Approximate values: calculated results with some random noise added.

Result for a cadmium divacancy in cadmium telluride (remark: v_Cd–v_Cd can rearrange into a lower defect), approximate DFT-r2SCAN level, ε(3-/2-) − E_v: about 1.46 eV.
According to approximate DFT-r2SCAN, the band offset shift (AlAs − GaAs) for the Sc-on-Al or Sc-on-Ga substitutional defect at the interface of AlAs on (001) GaAs (0.78·10¹⁴ at./cm²) equals 0.0 eV.
For cubic C (111) grown on SnSe₂ (0001), we find the approximate r²SCAN+rVV10 ideal work of separation to be 1.92 J/m2.
Density functional theory with approximate HSE06 + SOC puts the conduction band step from In₀.₇₅Al₀.₂₅P to In₀.₂₅Al₀.₇₅P for the In₀.₇₅Al₀.₂₅P/In₀.₂₅Al₀.₇₅P heterojunction, coherently strained to (001)-oriented GaAs at -0.1 eV.
The entry for the O-doped Cu Σ17(530) grain boundary (structure II, interstitial site 1) records the approximate DFT-r2SCAN segregation energy normalized by the number of defects as -0.9 eV.
In this work, the Schottky barrier Φ_p for Fm-3m TaN(100) on Pm-3m SrTiO3(100) (remark: this method failed a lab check: a barrier's change between two metals on one substrate) at the approximate r²SCAN+rVV10 with HSE06 band edges level is about 3.3 eV.
For the dopant energy at the interface relative to that in bulk In₀.₅Ga₀.₅P for the Se-on-As or Se-on-P substitutional defect at the interface of In₀.₅Ga₀.₅P on (001) GaAs (1.56·10¹⁴ at./cm²), the approximate DFT-HSE06 value is about -0.02 eV.
The predicted Schottky barrier Φ_n for the CuZn/InGaP₂ (001) interface (remark: this method failed its lab check), using approximate r²SCAN with HSE06 band edges, is about 0.4 eV.
For a defect pair of a substitutional phosphorus impurity at the nitrogen site and interstitial gallium in gallium(III) nitride, we find the approximate DFT-HSE06 binding energy (positive means attraction) for neutral defects to be about 0.5 eV.
[approximate r²SCAN+rVV10 with HSE06 band edges] The valence band step from GeBi₂Te₄ to MoSeTe for monolayer GeBi₂Te₄ stacked on monolayer MoSeTe (remark: this method failed a lab check: barrier for holes) is about 0.70 eV.
